Crystal & Symmetry & Method & Result \\
\hline
monolayer ZrS$_{3}$ in contact with Zn(0001) & - & ML-r2SCAN+rVV10 & unrelaxed work of separation 0.4 J/m² \\
Lu$_{2}$Mn$_{3}$O$_{6}$ & P$\bar{1}$ & ML-DFT-r2SCAN & mean electron mass 0.5 m_e \\